ordered Mg0.75Zn0.25O (P-43m), point defect Eu(Zn), Δμ at the growth limit of lowest defect ΔHf / ML-r2SCAN with HSE06 band edges (remark: further charges may be stable) / energy of defect formation with the Fermi level at the gap centre 1.1 eV
V2Se5 (Pnma), point defect Cr(V) / an ML model of the study of a defect (r2SCAN+rVV10, against HSE06's band edges) (remark: further charges may be stable) / ΔEf of the defect at midgap under optimal growth conditions for its formation 0.6 eV
ordered inverse spinel Zn2SnO4 (P4122), point defect Sb(Sn), Δμ at the growth limit of lowest defect ΔHf / ML-r2SCAN with HSE06 band edges (remark: further charges may be stable) / energy of defect formation with the Fermi level at the gap centre -1.3 eV
Zn2SiO4 phase II, point defect Ti(Si) / an ML model of the study of a defect (r2SCAN, against HSE06's band edges) (remark: further charges may be stable) / ΔEf of the defect at midgap under optimal growth conditions for its formation 0.8 eV
MnN2Br2 (C2/m), point defect V(Mn), Δμ at the growth limit of lowest defect ΔHf / ML-r2SCAN with HSE06 band edges (remark: further charges may be stable) / energy of defect formation with the Fermi level at the gap centre 1.0 eV
K3NbO3S (P21/m), point defect Ti(Nb), Δμ at the growth limit of lowest defect ΔHf / ML-r2SCAN with HSE06 band edges (remark: further charges may be stable) / energy of defect formation with the Fermi level at the gap centre 0.2 eV
Al6Ge5 (R-3c), Ga on Ge's site, in the growth that favours it most / ML-r2SCAN with HSE06 band edges (remark: further charges may be stable) / energy of defect formation with the Fermi level at the gap centre 0.2 eV
AgCuInGaTe4 (I-4), point defect Sb(Te), Δμ at the growth limit of lowest defect ΔHf / ML-r2SCAN+rVV10 with HSE06 band edges (remark: further charges may be stable) / energy of defect formation with the Fermi level at the gap centre 0.6 eV